Estimates for ideal, clean interfaces

surrogate r2SCAN+rVV10 run on I4₁/amd Sn(110) covered by Pm-3m Ti₃InN(100) finished: work of separation = 2.4 J/m²
surrogate r2SCAN+rVV10 run on Fm-3m Mg₂Ge(110) covered by Pm-3m HfRu(110) (remark: this method failed a lab check: work of separation) finished: work of separation = 2.98 J/m²